compound  symmetry  theory  result
MgZnSrO3  P3m1  ML-HSE06 hybrid DFT  clamped-ion dielectric permittivity ε(∞) 3.26
NdY2LuO6  Pnma  ML-PBE0  clamped-ion dielectric permittivity ε(∞) 3.86
ThBeInN3  C2  ML-HSE06 hybrid DFT  clamped-ion dielectric permittivity ε(∞) 6.60
Ca2MgF6  P42/mnm  ML-HSE06 hybrid DFT  clamped-ion dielectric permittivity ε(∞) 1.94
K2Rb4Hf3S9  Cm  ML-r²SCAN and r²SCAN+rVV10  clamped-ion dielectric permittivity ε(∞) 4.17
Zn8Al15RhO32  R-3m  ML-HSE06 hybrid DFT  clamped-ion dielectric permittivity ε(∞) 3.27
RbTbS2  R-3m  ML-HSE06 hybrid DFT  clamped-ion dielectric permittivity ε(∞) 4.36
Na2Mg2AsP  P4mm  ML-r2SCAN meta-GGA  r2SCAN high-frequency relative permittivity 6.47
SrYIO6  P-31c  ML-r2SCAN meta-GGA  r2SCAN high-frequency relative permittivity 3.22
RuOCl2  Immm  ML-r²SCAN+rVV10 and HSE06  clamped-ion dielectric permittivity ε(∞) 13.7
Sr6Hf3Zn2Co4Ge3O28  P21/m  ML-r2SCAN meta-GGA  clamped-ion dielectric permittivity ε(∞) 6.18
In2TiO5  Pnma  ML-HSE06 hybrid DFT  clamped-ion dielectric permittivity ε(∞) 4.56
Ca3Ta2VO9  P-3m1  ML-HSE06 hybrid DFT  clamped-ion dielectric permittivity ε(∞) 5.26
Bi3YSe6  P-6  ML-r²SCAN and r²SCAN+rVV10  clamped-ion dielectric permittivity ε(∞) 12.7
Ag14Po7S22  P63/m  ML-HSE06 hybrid DFT  clamped-ion dielectric permittivity ε(∞) 9.5
Ca3Nb10Sn2N20  Pnma  ML-r2SCAN meta-GGA  clamped-ion dielectric permittivity ε(∞) 11.3